Surrogate-model predictions

Cr(110) on YB6(111) (calcium hexaboride structure)
functional: estimated r²SCAN+rVV10
remark: this method has passed no lab check, and failed one on pairs that react
work of separation: 3.4 J/m²

Sr (0001) covered by Nb (110)
functional: estimated r²SCAN+rVV10
work of separation: 1.8 J/m²